an ML model of a dielectric-dependent hybrid with spin–orbit coupling gives a BiAl0.75Sc0.25O3/Ca0.5Pb0.5Sn0.5Ti0.5O3 heterostructure (substrate: SrTiO3(001)) (remark: this method failed a lab check) a ΔE_c (second layer relative to the first layer) of 0.81 eV.
ML-DFT (r2SCAN) gives La3PdO6 (R-3) a compression modulus of 127 GPa.
ML-DFT (r2SCAN) predicts that the v_Co[0] defect in Nb₂Co₂Zn (P4/mbm) (Co-rich limit) has an E_f of 1.50 eV.
an ML model of a learned potential gives amorphous As29Si7Se64 a specific mass of 3.97 g/cm^3.